# Estimates from a network trained on simulations for materials that may not exist (not first-principles results)

SiO2-Sc2O3-SrO-TiO2 glass (molar ratio 63.9:18.3:9.5:8.3)
functional: ML-r²SCAN
remark: a learned potential made the glass
formation energy per atom: -3.20 eV atom⁻¹

amorphous Si44Ta29Al27 oxynitride with 24% N
functional: ML-r²SCAN
remark: a learned potential made the glass
formation energy per atom: -2.44 eV atom⁻¹

amorphous Ge18As30Si17Se35
functional: ML-r2SCAN+D3
remark: a learned potential made the glass
formation energy per atom: -0.10 eV atom⁻¹

ZrO2-Sc2O3-SiO2 glass (molar ratio 68.2:13.6:18.2)
functional: ML-r²SCAN
remark: a learned potential made the glass
formation energy per atom: -3.28 eV atom⁻¹

Si48Te28Sb18As6 glass
functional: ML-r2SCAN+D3
remark: a learned potential made the glass
formation energy per atom: 0.02 eV atom⁻¹

Te42Se41Sb12Si5 glass
functional: ML-r2SCAN+D3
remark: a learned potential made the glass
formation energy per atom: -0.03 eV atom⁻¹

SiO2-SrO glass (molar ratio 68:32)
functional: ML-r²SCAN
remark: a learned potential made the glass
formation energy per atom: -3.06 eV atom⁻¹

amorphous Se71La29 oxynitride with 32% N
functional: ML-r²SCAN
remark: a learned potential made the glass
formation energy per atom: -1.67 eV atom⁻¹